tetragonal Np2Se5 (P42/nmc)
functional: ML-DFT (r2SCAN)
plasma frequency: 4.0 eV

rhombohedral Mg3TiRh4 (R-3m)
functional: ML-DFT (r2SCAN)
plasma frequency: 5.2 eV

orthorhombic La2MnNiGe4 (Amm2)
functional: ML-DFT (r2SCAN)
plasma frequency: 2.2 eV

orthorhombic Hf3Al (Cmcm)
functional: ML-DFT (r2SCAN)
plasma frequency: 2.8 eV